compound & space group & method & reflectivity at 450 nm [%] \\
\hline
Y6Pd5Zn & Cmmm & ML-DFT-r2SCAN & 29.6 \\
In6Li2SbSe3 & C2/m & ML-DFT-r2SCAN & 50.8 \\
Ta8VC4S8 & R-3m & ML-DFT-r2SCAN & 35.8 \\
Ba2GaAs3 & Cm & ML-DFT-r2SCAN & 37.3 \\
Al5W5Fe2 & C2/m & ML-DFT-r2SCAN & 52.2 \\
Zr16In7Si48Au & P4/mmm & ML-DFT-r2SCAN & 56.5 \\
Dy2Co21Ni3B12 & No. 99 & ML-DFT-r2SCAN & 50.7 \\
Ca2Cu2Si & No. 139 & ML-DFT-r2SCAN & 53.0 \\
Y3GaCu17 & Pca21 & ML-DFT-r2SCAN & 52.5 \\
Ti4CuPd3 & No. 99 & ML-DFT-r2SCAN & 49.4 \\
LaCu2Ag & Pnma & ML-DFT-r2SCAN & 49.1 \\
W5Ni4Sn & No. 123 & ML-DFT-r2SCAN & 53.1 \\
La3YAg2P8Pt6 & No. 1 & ML-DFT-r2SCAN & 42.4 \\
TiVMn2 & No. 123 & ML-DFT-r2SCAN & 49.2 \\
Sc5RhMn4 & No. 123 & ML-DFT-r2SCAN & 38.8 \\
Pd2AgAu & Imma & ML-DFT-r2SCAN & 53.2 \\
Co7Ni2B & Cmcm & ML-DFT-r2SCAN & 59.5 \\
Al2InP3Pd18 & No. 148 & ML-DFT-r2SCAN & 52.8 \\
Ti4Cr4Ir3 & P-1 & ML-DFT-r2SCAN & 56.2 \\
AgAu7Ga2 & No. 139 & ML-DFT-r2SCAN & 60.8 \\
Nb2Pt5Ru & No. 55 & ML-DFT-r2SCAN & 63.4 \\
Ba4Fe3PdAu15 & No. 176 & ML-DFT-r2SCAN & 47.7 \\
Y2Pd5Pt & No. 55 & ML-DFT-r2SCAN & 57.7 \\
RuTaCuSn & No. 216 & ML-DFT-r2SCAN & 50.5 \\
Th3AgTe2Pt & No. 26 & ML-DFT-r2SCAN & 34.6 \\
SrMg5Pd2 & No. 71 & ML-DFT-r2SCAN & 67.2 \\
InPtNiAg & No. 160 & ML-DFT-r2SCAN & 50.8 \\
Hf6Mo3ON2 & C2/m & ML-DFT-r2SCAN & 48.5 \\
ScNiAgGa & F-43m & ML-DFT-r2SCAN & 40.4 \\
Ce3Zr10Ni3Sn5 & No. 166 & ML-DFT-r2SCAN & 48.0 \\
CaPd3Zn9 & No. 12 & ML-DFT-r2SCAN & 59.3 \\
Y2PO & No. 166 & ML-DFT-r2SCAN & 21.3 \\